Estimates, from a fitted model

# ML-estimated lattice constant c [angstroms]; ML-estimated highest phonon frequency [meV]; ML-estimated mean atomic volume [Å³]
Li1 Mn1 Ru2 (I4/mmm) is 4.987 45 13.00
B2 Cd1 S6 Sn1 (R-3) is 20.30 110 19.59
Br4 Ir4 Nb3 (P-3m1) is 9.94 35 20.5
H7 K3 Ru1 (P4_2/mnm) is 6.76 220 15.05
Sr2Mn2ZnP2O2 (I4/mmm) is 19.96 59 17.01
Au6 Zn5 (P6_3/mcm) is 6.69 22 15.81
Ba8H2OP4 (I4/mmm) is 18.77 83 30.0
Li1 O6 Sr3 Ta1 (R-3c) is 12.90 97 13.99
Yb6WO12 (R-3) is 8.41 94 12.85
Ca0.4Sr0.6MoO4 (I4_1/a) is 11.93 110 13.91
Sr0.6Ca0.4Al2Ge2 (P-3m1) is 9.94 44 22.5
TlNaCdP2 (P-3m1) is 11.04 36 23.4
As2 Cu1 Mg1 Sr1 (P-3m1) is 10.47 34 21.7
Ti0.9Sc0.1O1.9804 (P42/nmc) is 8.69 100 10.86
Br1 Ca2 P1 (R-3m) is 24.22 34 27.1
As2 Ni1 Se4 (P-3m1) is 16.12 35 22.1
Ge1 Hf2 Tl1 (P6_3/mmc) is 9.30 27 20.3
Y2O2Se (P-3m1) is 6.76 54 17.17
Pd2 Sb1 Zr5 (I4/mcm) is 6.43 30 20.5
Ag1 As2 Cd1 Ho1 (P-3m1) is 6.66 26 22.3
Na1.692Li0.108Mo6Se6 (P6_3/m) is 4.843 43 21.3
Eu0.95Ca0.05Cd2As2 (P-3m1) is 8.27 22 25.2
LuFe1.7Mg0.3Si2 (I4/mmm) is 9.82 54 15.03
Ca2Gd2In (P4/mbm) is 5.77 20 33.4